Neural-network predictions for possibly hypothetical materials (not simulated directly)

Ag7Al (space group P4/mmm) / ML-r²SCAN / shear modulus: 28.7 GPa
AcY3Ge4Te12 (space group P2/c) / ML-r2SCAN+rVV10 / formation energy: -0.89 eV per atom
a-Zn0.3In0.26Zr0.22Hf0.22O1.57 / ML-r2SCAN+rVV10 (remark: a learned potential made the glass) / formation energy: -2.68 eV/atom
YAl2Si (space group P4/mmm) / ML-r²SCAN / bulk modulus: 84 GPa
PdNb2O6 (space group C2/c) / ML-r²SCAN / electronic permittivity: 6.51
Li11Nb12O36 (space group P1), T = 300 K / ML-r²SCAN / isotopically pure lattice thermal conductivity: 2.79 W/(m K)
Tl2BiNiAl4O12 (space group P-1) / ML-r²SCAN / shear modulus: 78 GPa
CaZrN2 (space group P6_3/m) / ML-r²SCAN / electronic permittivity: 5.82